Estimated by a model fitted to DFT

## cubic Ir(110) on a tetragonal SmSF(001) substrate
ML-predicted r2SCAN+rVV10 results
remark: this method failed a lab check: work of separation
interface separation energy: 2.08 J/m²

## W(110) [Im$\bar{3}$m] on a cubic FeRh(111) substrate
ML-predicted r2SCAN+rVV10 results
interface separation energy: 4.81 J/m²

## R-3m CdCl2(0001) on R-3 SbI3(0001)
ML-predicted r2SCAN+rVV10 results
interface separation energy: 0.18 J/m²

## I4mm BaSrTi2O6(110) [perovskite (100)] on I4/mmm SrO2(001)
ML-predicted r2SCAN+rVV10 results
interface separation energy: 0.63 J/m²

## cubic Nb$_3$Au(111) on a cubic Fe$_3$Al(111) substrate
ML-predicted r2SCAN+rVV10 results
interface separation energy: 4.98 J/m²

## cubic TiC(100) on a rhombohedral LiRhO$_2$(10$\bar{1}$4) substrate
ML-predicted r2SCAN+rVV10 results
remark: this method failed a lab check: work of separation
interface separation energy: 3.34 J/m²

## orthorhombic Pd$_3$Te$_2$(010) on a cubic Ni$_3$Ge(100) substrate
ML-predicted r2SCAN+rVV10 results
interface separation energy: 3.2 J/m²

## tetragonal Ba$_2$CaWO$_6$(110) on a cubic KF(100) substrate
ML-predicted r2SCAN+rVV10 results
interface separation energy: 0.57 J/m²

## tetragonal VNi$_3$(101) on an orthorhombic Ga(111) substrate
ML-predicted r2SCAN+rVV10 results
interface separation energy: 4.05 J/m²

## hexagonal Zr$_5$Al$_3$C(0001) on a cubic LaH$_2$(111) substrate
ML-predicted r2SCAN+rVV10 results
interface separation energy: 1.95 J/m²

## P-6m2 NbN(10-10) on Pm-3m KMnF3(100)
ML-predicted r2SCAN+rVV10 results
remark: this method failed a lab check: work of separation
interface separation energy: 1.46 J/m²

## P6/mmm SrPd5(10-10) on Pm-3m HfRu(110)
ML-predicted r2SCAN+rVV10 results
interface separation energy: 4.36 J/m²

## I4/mcm Ta5Ge3(110) on Ama2 Sr2SnS4(010)
ML-predicted r2SCAN+rVV10 results
remark: this method failed a lab check: work of separation
interface separation energy: 1.96 J/m²

## tetragonal BiOBr(001) on a tetragonal SrHCl(001) substrate
ML-predicted r2SCAN+rVV10 results
interface separation energy: 0.49 J/m²

## cubic YPt$_2$(111) on a tetragonal CaHBr(001) substrate
ML-predicted r2SCAN+rVV10 results
remark: this method failed a lab check: work of separation
interface separation energy: 0.51 J/m²

## I4/mmm Y2BiO2(103) on P4/mmm FeNi(001)
ML-predicted r2SCAN+rVV10 results
interface separation energy: 1.96 J/m²

## R32 Ni3Se2(11-20) on P3221 SiO2(01-11)
ML-predicted r2SCAN+rVV10 results
remark: this method failed a lab check: work of separation
interface separation energy: 1.87 J/m²

## tetragonal CaHCl(001) on a tetragonal WO$_3$(001) substrate
ML-predicted r2SCAN+rVV10 results
interface separation energy: 0.51 J/m²

## tetragonal TiAl$_3$(112) on a hexagonal Ta$_3$AlC$_2$(0001) substrate
ML-predicted r2SCAN+rVV10 results
interface separation energy: 4.23 J/m²

## cubic CoSi$_2$(110) on a rhombohedral NaTmS$_2$(0001) substrate
ML-predicted r2SCAN+rVV10 results
remark: this method failed a lab check: work of separation
interface separation energy: 0.4 J/m²

## hexagonal NiSb(10$\bar{1}$1) on a cubic LaMg$_2$(100) substrate
ML-predicted r2SCAN+rVV10 results
interface separation energy: 2.44 J/m²

## tetragonal TaP(103) on a trigonal Sb$_2$Te(0001) substrate
ML-predicted r2SCAN+rVV10 results
interface separation energy: 0.83 J/m²

## hexagonal YCu$_5$(10$\bar{1}$0) on a hexagonal Co(10$\bar{1}$0) substrate
ML-predicted r2SCAN+rVV10 results
interface separation energy: 3.63 J/m²

## tetragonal FePt(100) on a hexagonal MoN(10$\bar{1}$1) substrate
ML-predicted r2SCAN+rVV10 results
interface separation energy: 3.43 J/m²

## I41/amd YVO4(110) on I4/mmm Sr4As2O(001)
ML-predicted r2SCAN+rVV10 results
interface separation energy: 0.77 J/m²

## cubic Sc$_4$C$_3$(110) on a cubic BaSnO$_3$(110) substrate
ML-predicted r2SCAN+rVV10 results
interface separation energy: 3.31 J/m²

## hexagonal Pt$_2$Si$_3$(10$\bar{1}$0) on an orthorhombic YCuS$_2$(100) substrate
ML-predicted r2SCAN+rVV10 results
remark: this method failed a lab check: work of separation
interface separation energy: 0.87 J/m²

## tetragonal BaSe$_3$(100) on a tetragonal TbVO$_4$(100) substrate
ML-predicted r2SCAN+rVV10 results
interface separation energy: 0.45 J/m²

## hexagonal Ta$_2$GaC(0001) on a tetragonal SmSF(001) substrate
ML-predicted r2SCAN+rVV10 results
remark: this method failed a lab check: work of separation
interface separation energy: 2.59 J/m²

## TiO$_2$(101) [I4$_1$/amd] on a cubic C(100) substrate
ML-predicted r2SCAN+rVV10 results
interface separation energy: 2.85 J/m²

## tetragonal W$_5$Si$_3$(101) on a rhombohedral Zr$_3$O(10$\bar{1}$1) substrate
ML-predicted r2SCAN+rVV10 results
interface separation energy: 3.77 J/m²

## orthorhombic V$_6$Si$_5$(011) on a cubic HfW$_2$(110) substrate
ML-predicted r2SCAN+rVV10 results
interface separation energy: 4.82 J/m²